Surrogate-model predictions

Formula & Symmetry & Case & Theory & Remark & Result \\
\hline
α-quartz O$_{2}$Si & - & F-Ca pair ($\mathrm{F_{O}}$–$\mathrm{Ca_{Si}}$) & ML-predicted HSE06 hybrid DFT & - & association energy ($\mathrm{Ca_{Si}}^{+1}$ + $\mathrm{F_{O}}^{+1}$ → ($\mathrm{Ca_{Si}}$-$\mathrm{F_{O}}$)$^{+2}$, isolated defects minus complex) 1.55 eV \\
bixbyite In2O3 & Ia-3 & P on O's site next to Sr on In's site & estimated HSE06 hybrid DFT & shallow levels aren't counted & (+4/+2) CTL above the VBM 1.75 eV \\
C & Fd-3m & Ti migration by the vacancy mechanism, diamond-cubic, on C's site, paired with a vacancy of C, charge -2 & surrogate r2SCAN meta-GGA & - & migration barrier 7.83 eV \\
diamond-cubic Ge & - & interstitial Co ($\mathrm{Co_{i}}$) diffusion, neutral & ML-estimated r2SCAN meta-GGA & - & migration barrier 0.13 eV \\
3C-CSi & - & migration of the $\mathrm{Bi_{C}}$–$\mathrm{v_{C}}$ pair, +1 charge state & ML-HSE06 hybrid DFT & - & migration barrier 6.59 eV \\
zinc-blende SZn & - & interstitial W ($\mathrm{W_{i}}$) diffusion, +4 charge state & ML-estimated r2SCAN meta-GGA & - & migration barrier 1.58 eV \\
hafnon (HfO$_{4}$Si) & - & interstitial vanadium atom complexed with a Be substitutional on Hf & estimated HSE06 hybrid DFT & - & association energy ($\mathrm{Be_{Hf}}^{0}$ + $\mathrm{vanadium_{i}}^{+3}$ → ($\mathrm{Be_{Hf}}$-$\mathrm{vanadium_{i}}$)$^{+3}$, isolated defects minus complex) 2.49 eV \\
InGaZnO4 & P2/m & Fe on Zn's site next to Ge on In's site, an ordered alloy & ML-predicted HSE06 hybrid DFT & - & association energy (neutral defects, isolated defects minus complex) 0.03 eV \\